Estimated by a model fitted to DFT

compound	symmetry	case	theory	remark	result
zinc-blende BAs	-	Hf_B-H_i complex	ML-HSE06	shallow levels aren't counted	ε(+1/0) − E_V 0.29 eV
HfSiO4	I41/amd	aluminum on the hafnium site paired with tantalum on the hafnium site	ML-predicted HSE06	-	energy released by the reaction Al_Hf(-1) + Ta_Hf(+1) → Al_Hf–Ta_Hf(0) 0.38 eV
zinc-blende ZnS	F-43m	single F atom replacing S next to substitutional Ca on the Zn site	ML-HSE06	-	stabilization energy of the pair in Ca_Zn(0) + F_S(+1) → Ca_Zn–F_S(+1) 0.7 eV
zinc-blende InP	-	Hf_In substitutional defect in the first coordination shell of an extra H atom between lattice sites	ML-predicted HSE06	-	charge-conserving binding energy for Hf_In(+1) + H_i(+1) → Hf_In–H_i(+2) -0.25 eV
monoclinic ZrO2	-	complex of substitutional indium on the zirconium sublattice and niobium substituting for zirconium	estimated HSE06	-	E_B (neutral) 3.5 eV
ZrSiO4	I41/amd	interstitial Ta atom in the +2 charge state, zircon-type	surrogate HSE06	-	hopping barrier for long-range diffusion 0.56 eV
HfZrO4	Pc	one Ti atom in place of a host Hf atom next to substitutional Re on the Hf site, an ordered alloy	ML-estimated HSE06	-	binding energy for Re_Hf(+3) + Ti_Hf(0) → Re_Hf–Ti_Hf(+3) 0.3 eV
α-alumina	-	fluorine substitutional on oxygen complexed with a vanadium interstitial defect	ML-HSE06	-	binding energy (positive if they attract) (F_O(+1) + vanadium_i(-1) → F_O–vanadium_i(0)) 1.49 eV
hexagonal BN	-	nearest-neighbor pair of Ti on the B site and In in place of one B atom	estimated HSE06	-	pair binding energy (In_B(0) + Ti_B(-1) → In_B–Ti_B(-1)) 0.83 eV
beta-silicon carbide	-	vanadium on the Si site next to a Cr interstitial defect	surrogate HSE06 hybrid DFT	-	complex binding energy (vanadium_Si^{+} + Cr_i^{2+} ⇌ (vanadium_Si–Cr_i)^{3+}, isolated defects minus complex) 0.2 eV
Cu2O	Pn-3m	diffusing Ti interstitials with charge +3, cuprite	ML-estimated r2SCAN	-	migration energy 0.69 eV
rhombohedral LaAlO3	-	Ca on the La sublattice as a nearest neighbour of one Fe atom in place of a host Al atom	surrogate HSE06	shallow levels aren't counted	0/-1 ionization level above the VBM 1 eV
α-quartz SiO2	-	O interstitial beside a Li interstitial	ML-predicted HSE06	-	complex binding energy with E_F at the valence band's top -0.88 eV
wurtzite AlN	-	substitutional Sr on the Al site and substitutional Be on the Al site on neighbouring sites	estimated HSE06	-	binding energy (positive if they attract) (Be_Al(-1) + Sr_Al(0) → Be_Al–Sr_Al(-1)) 0.86 eV
zinc-blende CdTe	F-43m	interstitial N next to interstitial vanadium (V, which isn't a vacancy)	ML-estimated HSE06	shallow levels aren't counted	transition level above valence band (+1/0) 0.7 eV
orthorhombic NiSi	-	Ag on Ni moving with a neighbouring V_Ni	ML-r2SCAN	-	migration barrier 2.44 eV
cubic diamond (C)	-	P occupying one C site as a nearest neighbour of interstitial Be	ML-HSE06	-	binding energy of the 0 complex 0.84 eV
β-Si3N4	-	As on the N site next to Hf at a Si site	estimated HSE06	-	binding energy of the +2 complex 0.81 eV
bixbyite In2O3	-	Co interstitial immediately neighbouring H at an interstitial site	ML-estimated HSE06	-	binding energy of the +3 complex -0.61 eV
Ni	-	Sr_Ni–V_Ni complex, fcc	ML-predicted r2SCAN	-	kinetic barrier to long-range diffusion 1.74 eV
argutite (GeO2)	-	complex of Ag replacing a Ge atom and Sr in place of one Ge atom	ML-estimated HSE06	-	pair binding energy at total charge -4 -0.74 eV
diamond cubic Si	Fd-3m	Cu_i interstitial paired with interstitial fluorine	surrogate HSE06	shallow levels aren't counted	transition level above valence band (+2/0) 0.27 eV
MgO	-	-2 state of the Fe_Mg-V_Mg pair, rock-salt	surrogate r2SCAN	-	migration barrier 1.97 eV
monoclinic HfO2	P21/c	Sn-on-Hf substitution as a nearest neighbour of an interstitial N atom	estimated HSE06	-	binding energy (positive if they attract) (Sn_Hf(0) + N_i(+1) → Sn_Hf–N_i(+1)) 0.26 eV